Please note that all values here are machine-learned estimates of the indicated method's results, not actual calculations or measurements. Some random noise has been added.

For the binding energy (neutral defects, positive = bound) for the (Mn$_\text{Ge}$ + N$_\text{i}$) complex in zinc-blende SiGe (ordered alloy), the ML-estimated HSE06 value is 2.29 eV.
System: an extra boron atom between lattice sites sitting between the Ir2Si (Co2Si type) film and the SiGe (110) surface (remark: an idealized interface); functional: ML-estimated r2SCAN; segregation energy (negative when the best interface site is more stable than a site inside the semiconductor): -2.19 eV.
[ML-estimated r2SCAN] The work of separation after relaxation for the Pb (001)/NiSi (111) (MnP structure) interface with 1.44 ML of boron (remark: not checked against measurements) is about 0.6 J/m2.
Estimated segregation energy (final minus initial energy as the dopant leaves the semiconductor interior for the best interface site) for substitutional boron on the Si site at the interface of Er (hcp) on Si (100) (remark: an idealized interface) (ML-estimated r2SCAN): about -0.6 eV.
With exchange and correlation described by ML-estimated r2SCAN, the relaxed work of adhesion for a layer of CuAu (101) on a substrate of TaN (110) (rock salt structure) with an amount of chlorine equivalent to 0.58 ML sandwiched between them (remark: not checked against measurements) is 0.6 J/m2.
In the ML-estimated r2SCAN description of the As_Si substitutional defect sitting between the TiSe film and the Si (100) surface (remark: an idealized interface), the segregation energy is -1.5 eV.
The short answer is that the ML-estimated HSE06 sequential binding energy (energy with which the preformed neutral cluster holds one further neutral interstitial) for nitrogen at an interstitial site attached to a vacancy with four Se on neighbouring lattice sites in diamond cubic Si is about -0.02 eV.
In the ML-estimated r2SCAN description of gallium at a site normally held by Si at the boundary between Si (100) and a film of Os (hcp) (remark: an idealized interface), the segregation energy (best interface site versus semiconductor bulk, negative values favour pile-up) is about -0.9 eV.
Applied to the manganese interstitial at the Zr/Si (111) interface (remark: an idealized interface), ML-estimated r2SCAN gives the best-site segregation energy as -3.1 eV.
